Neural-network predictions for materials that may not exist.

Within ML-r2SCAN meta-GGA, VWIr2 in P4/mmm is found to have an ε′(633 nm) of 10.7. Tb2RuB6 in Pbam, no. 55 was studied in ML-r2SCAN meta-GGA, where its ε′(633 nm) equals 14.7. Within ML-r2SCAN meta-GGA, RhPd2 in C2/m is found to have an ε′(633 nm) of -21.6. Within ML-r2SCAN meta-GGA, CaIrNi5 in R-3 is found to have an ε′(633 nm) of -9.3. Ca8La3Nb3Al2N10 in P-3m1, no. 164 was studied in ML-r2SCAN meta-GGA, where its ε′(633 nm) equals 1.0. Within ML-r2SCAN meta-GGA, Sr2Rh4Ge3Si in P-4m2 is found to have an ε′(633 nm) of -6.5. LaYRh10 in Pmmm was studied in ML-r2SCAN meta-GGA, where its ε′(633 nm) equals -15.5. V5AgAl6 in Immm was studied in ML-r2SCAN meta-GGA, where its ε′(633 nm) equals 5.8.